Estimates, from a fitted model

# ML-estimated volume per atom [Å³ per atom]; ML-estimated enthalpy of formation [eV/atom]
KZnAsO4: 15.78, -1.87
CsGd0.6Tm0.4Te2: 39.3, -1.58
CrIr5Mn2Si2: 13.55, -0.50
Sn(ZnS2)2: 22.3, -0.79
Ta2H10C4Br8O3: 17.38, -0.76
KCs2PO4: 19.58, -2.48
AuH4O2Br3 (P21/c): 17.75, -0.57
AgH9C5NCl3: 11.96, -0.20
Ba2Zn2B2O: 19.54, -0.88
TeH9C3Se2Cl5 (P21/c): 16.28, -0.24
Ge2Ga: 20.7, -0.02
RbAl4Zn4Sb12O28: 15.47, -1.93
Hf4Mn4Sn7: 19.20, -0.31
Na2CaCl4: 25.1, -2.39
HgCSeO3F3: 14.97, -1.25
AgC3BrNO3: 15.75, -0.50
Nb0.45Ta0.55Se2 (P63/mmc): 21.7, -0.94
LaO0.36F0.64BiSSe: 23.4, -1.97
Cu3Fe2O18S6: 12.60, -1.32
Tc2O5I4: 25.4, -0.87
Pr3Sc2Ga3O12: 13.20, -3.27
Cs3FeCl5 (I4/mcm): 33.7, -1.95
CsCSO3Br3: 25.4, -1.04
SiNi5Ge: 11.42, -0.39